Q: What does an ML model of a dielectric-dependent hybrid + SOC give for NaTa0.25Sb0.75O3/NaNbO3 on CaHfO3(001) (remark: this method failed a lab check)?
A: The electron barrier from the first layer into the second is -0.03 eV.

Task: estimate the ML model of a dielectric-dependent hybrid + SOC result for the β-Al0.75Ga1.25O3–β-Al1.5In0.5O3 heterointerface, strained to β-AlIn0.25Ga0.75O3 (010) (remark: this method failed a lab check).
Answer: electron barrier from the first layer into the second 0.00 eV